Estimates, from a fitted model

Columns: ML-estimated Debye temperature Θ_D [K]; ML-estimated melting temperature T_m [K]
triclinic Al2MgSTe3 (P1) 223, 1300
GeMgP2 400, 1300
Y0.92W0.08 222, 1500
Sr0.53Pr0.47SiAu3 190, 1400
Sm6Co3Ge5 302, 1600
Br2GeBi 138, 540
Ba0.23Sr0.77Pb3 133, 970
PrRhSb 241, 1700
GaH3PO7C 437, 750
GdAuSi2 307, 1600
orthorhombic CoNbP (Pnma) 506, 2000
Rb7.25Cs0.75GeS6 162, 1000
Tl0.95Br0.05 85.8, 520
Ba0.8Sr0.2Pb3 130, 1000
SrNi2 250, 1200
BiRb 111, 820